* Mg6NiTe12 (I4mm): ML-r2SCAN+rVV10 plasma frequency ω_p 2.37 eV
* tetragonal Y2GeTe (I4_1/amd): ML-r2SCAN bulk modulus B 64 GPa